Throughout this document, values are a machine-learned model's estimates of what the named functional would produce, not calculations or measurements. Some random noise has been added.

With the ML-estimated HSE06 functional, the neutral complex binding energy for the Pt_i defect as a nearest neighbour of a single H atom replacing O in wurtzite ZnO works out to about 2.8 eV.
When the nearest-neighbour pair of the Pt_La substitutional defect and B on the La sublattice in La2O3 (P-3m1) (remark: all defects neutral) is treated with ML-estimated HSE06, the pairwise binding energy is about -0.1 eV.
The ML-estimated HSE06 data give the binding energy (separated minus paired, all defects neutral) for one Au atom in place of a host Sc atom and Mo at an interstitial site side by side in bixbyite Sc2O3 as 5.1 eV.
The ML-estimated HSE06 value of the defect-defect binding energy for bulk hexagonal BN containing O occupying one N site and the Ru_i defect as nearest neighbours (remark: all defects neutral) is 2.0 eV.
The entry for one Cl atom in place of a host N atom in the first coordination shell of substitutional Sb on the N site in bulk hexagonal BN records the ML-estimated HSE06 binding energy (separated minus paired, all defects neutral) as 1.1 eV.
According to ML-estimated HSE06, the binding energy (separated minus paired, all defects neutral) for one Ni atom in place of a host B atom in the first coordination shell of substitutional Sn on the B site in zinc-blende BAs equals about 0.3 eV.
The ML-estimated HSE06 result for the defect-defect binding energy of the C_O substitutional defect immediately neighbouring W at an interstitial site in Al2O3 (C2/m) (remark: all defects neutral) is about 5.59 eV.
